Machine-learning estimates, not calculations

| Crystal | System | Theory | Migration barrier [eV] |
|---|---|---|---|
| SiC | Si-site Sn with an adjacent Si vacancy, q = -1, 4H | surrogate r2SCAN | 3.75 |